Estimates for ideal, clean interfaces

estimated r2SCAN+rVV10 run on tetragonal SrNb₄O₆(001) on top of cubic RuS₂(100) (remark: this method failed a lab check: work of separation) finished: ideal work of separation = 1.5 J/m²
estimated r2SCAN+rVV10 run on Immm Ti3B4(001) on Pnma LaBO3(011) (remark: this method failed a lab check: work of separation) finished: ideal work of separation = 1.3 J/m²
estimated r2SCAN+rVV10 run on β-YSF(0001) on top of hexagonal WS₂(0001) finished: ideal work of separation = 0.2 J/m²
estimated r2SCAN+rVV10 run on hexagonal Nb₅N₆(10-10) on top of cubic LuMg(100) finished: ideal work of separation = 4.8 J/m²
estimated r2SCAN+rVV10 run on C2/m NbSb2(001) on P2/c ScTaO4(010) (remark: this method failed a lab check: work of separation) finished: ideal work of separation = 1.2 J/m²
estimated r2SCAN+rVV10 run on cubic ZrRu(110) on top of cubic RbCaF₃(100) (remark: this method failed a lab check: work of separation) finished: ideal work of separation = 1.2 J/m²
estimated r2SCAN+rVV10 run on orthorhombic Ba₂ZnSb₂(011) on top of hexagonal MoS₂(0001) finished: ideal work of separation = 0.4 J/m²
estimated r2SCAN+rVV10 run on orthorhombic Cu₂SnTe₃(101) on top of cubic LaMg₂(111) finished: ideal work of separation = 2 J/m²
estimated r2SCAN+rVV10 run on tetragonal Mo₂B(001) on top of cubic MgAg(111) finished: ideal work of separation = 2.7 J/m²
estimated r2SCAN+rVV10 run on NiAl(110) coating on RhSi(001) (FeSi structure) (remark: this method has passed no lab check, and failed one on pairs that react) finished: ideal work of separation = 3 J/m²
estimated r2SCAN+rVV10 run on cubic MgAg(111) on top of rhombohedral RbSmS₂(10-14) (remark: this method failed a lab check: work of separation) finished: ideal work of separation = 0.9 J/m²
estimated r2SCAN+rVV10 run on Pbcn W2C(101) on Pnma PtSi(100) finished: ideal work of separation = 4.2 J/m²
estimated r2SCAN+rVV10 run on cubic ZrRu(100) on top of cubic RbBr(100) (remark: this method failed a lab check: work of separation) finished: ideal work of separation = 0.7 J/m²
estimated r2SCAN+rVV10 run on I4/mmm Pt2Si(112) on P63/mmc Ti3Al(20-21) finished: ideal work of separation = 4 J/m²
estimated r2SCAN+rVV10 run on cubic ZnSe(100) on top of tetragonal SnF₄(001) finished: ideal work of separation = 0.5 J/m²
estimated r2SCAN+rVV10 run on tetragonal ZrSiSe(001) on top of 413 MAX phase AlTi₄N₃(0001) finished: ideal work of separation = 2.7 J/m²